# Learned estimates of DFT results for materials that may not exist (not simulated directly)

When amorphous As12Ge9Ni79 is calculated with ML-r2SCAN (remark: a learned potential made the glass), the static dielectric constant ε_0 is 15.8.